Surrogate-model predictions

At the surrogate r2SCAN+rVV10 level, a film of SrMg(100) on tantalum dioxide (100) shows a work per unit area to separate the interface into two free surfaces of 1.6 J/m².
At the surrogate r2SCAN+rVV10 level, a film of CaGeN2(110) on aluminum arsenide (110) shows a work per unit area to separate the interface into two free surfaces of 1.04 J/m².
At the surrogate r2SCAN+rVV10 level, a film of PtCoO2(0001) on dimolybdenum nitride (101) shows a work per unit area to separate the interface into two free surfaces of 6.37 J/m².
According to surrogate r2SCAN+rVV10, I4/mmm NbPd3(001) on Pmc21 AlInN2(100) [wurtzite (11-20)] (remark: this method failed a lab check: work of separation) has a work per unit area to separate the interface into two free surfaces of 4.2 J/m².
At the surrogate r2SCAN+rVV10 level, a film of aluminum(100) on Ti2GaC(0001) shows a work per unit area to separate the interface into two free surfaces of 4.04 J/m².
According to surrogate r2SCAN+rVV10, a film of manganese selenide (100) on monoclinic gallium oxide (100) has a work per unit area to separate the interface into two free surfaces of 0.59 J/m².
According to surrogate r2SCAN+rVV10, Im-3m Mo(111) on Fd-3m ZrMo2(100) has a work per unit area to separate the interface into two free surfaces of 4.68 J/m².
According to surrogate r2SCAN+rVV10, a film of NbIr3(110) on antimony trisulfide (100) (remark: this method failed a lab check: work of separation) has a work per unit area to separate the interface into two free surfaces of 2.62 J/m².
According to surrogate r2SCAN+rVV10, a film of titanium diselenide (0001) on gallium arsenide (100) (remark: this method failed a lab check: work of separation) has a work per unit area to separate the interface into two free surfaces of 0.39 J/m².
At the surrogate r2SCAN+rVV10 level, P63/mmc NbSe2(0001) on Fd-3m TiW(110) [bcc (110)] shows a work per unit area to separate the interface into two free surfaces of 2.51 J/m².
At the surrogate r2SCAN+rVV10 level, a film of dititanium oxide (01-11) on Mo3B2(100) shows a work per unit area to separate the interface into two free surfaces of 4.11 J/m².
At the surrogate r2SCAN+rVV10 level, the zinc(0001)/zinc gallate (001) interface (remark: this method failed a lab check: a work of adhesion's change between two substrates) shows a reversible work per unit area to separate the interface into two free surfaces of 1.07 J/m².